ScTi2MnNb2Al10 (001) in P-1 by ML-DFT-r2SCAN → work function Φ 4.1 eV
AgCd2AlTe4 in I-42m, iridium incorporated on the silver sublattice, in the growth regime where the defect forms most readily by ML-r2SCAN+rVV10 with HSE06 band edges (remark: further charges may be stable) → formation energy with the Fermi level at midgap 2.7 eV
CsCd2I5 in P21/m by ML-r2SCAN+rVV10 (remark: without LO-TO splitting) → highest Γ-point phonon frequency 182 cm-1
CaSc2TiO6 in R3, indium incorporated on the scandium sublattice by ML-r2SCAN with HSE06 band edges (remark: further charges may be stable) → ε(0/1-) − Ev 4.8 eV
Th2Cu5SnI18 in P1 by ML-r2SCAN+rVV10 → mh* 4 m0
TiCo2(AsO4)2 in P-1 by ML-DFT-r2SCAN → shear modulus G 40 GPa
glassy Ge–As–Se (8 at.% Ge, 32 at.% As and 60 at.% Se) by an ML model of a learned potential → density 4.1 g/cm³
Rb6Ti2Cd3Cu5F30 in P21 by ML-DFT-r2SCAN → electron band mass 23 m0